crystal  space group  method  hole mass [m0]
KTlCeF6  P-31c  ML-DFT-r2SCAN  3.6